# Neural-network predictions for known or invented materials (not first-principles results)

[ML-r2SCAN+rVV10] monoclinic Sn3SeS3 in #11: estimated band-gap energy = 0.20 eV
[ML-r2SCAN+rVV10] monoclinic SrSi2S5 in #14: estimated band-gap energy = 3.35 eV